Q: What does ML-r²SCAN on a learned potential's paths give for Pd vacancy diffusion in monoclinic Pd2S3Si (#9) (ion charge: 1, path: the easiest)?
A: The activation barrier for hopping is 0.92 eV.

Q: What does ML-DFT-PBEsol give for rhombohedral Ba4GeLiPd4Sb3 (#160)?
A: The predicted band-gap energy is 0.00 eV.

Q: What does ML-DFT (r2SCAN) give for (Ra,Po)Ox-inserted amorphous SiO2/HfO2 (inserted cations: 75% Ra, 25% Po) (remark: a learned potential made the glass; this method failed a lab check; the HfO2 is largely crystalline)?
A: The ΔVth is -1.387 V.

Q: What does ML-hybrid DFT (HSE06) give for Si_N in tetragonal N2Sr2Zn (#139) (remark: further charges may be stable)?
A: The acceptor level (0/-) above Ev is 1.14 eV.